Estimates, from a fitted model

ML-estimated bulk modulus [gigapascals]:
Na2Cd4Si3O11 | 90
Y2Mn1.8Ti0.2O7 | 200
PdCa2HC3 | 63
Eu2S2O9 (P2_1/c) | 77
CaLuSi4N7 | 190
HoTa4P12 (Im-3) | 150
Ni3.04Al0.88V0.02Mn0.06 | 180
NbSnO4 | 120
NaZnCl3 (Pnma) | 19
TiC0.728N0.182 | 250
Fe(BiO2)2 (Pnma) | 56
Ti0.1Pd0.9S2 | 44
Er2Sn2Se7 | 47
rhodium pernitride | 310
Te2Pd0.84Au0.16 | 63
TlCrF6 | 18
Al2NiMo2Rh5 | 230
Ba3Sc2GeO4 | 71
Hf2O(AsO4)2 | 110
Sr2ReAsO6 | 130
TmBiO3 | 90
AgScF4 | 80
Ti0.7Fe2.3 | 160
dititanium carbide | 160